In<sub>2</sub>O<sub>3</sub>(01−12) (corundum structure) covered by Bi(0001) | ML-r2SCAN+rVV10 (remark: this method failed a lab check) | work of separation 0.70 J/m2
N-terminated Ti<sub>3</sub>AlN(001) (antiperovskite structure) covered by Pt(001) | ML-r2SCAN+rVV10 (remark: this method failed a lab check) | work of separation 4.80 J/m2